Estimated by a model fitted to DFT

tetragonal CuInSe2(110) with a palmierite-type Ba3V2O8(01-12) overlayer was studied in ML-predicted r2SCAN+rVV10, where its work of separation equals 0.78 J/m².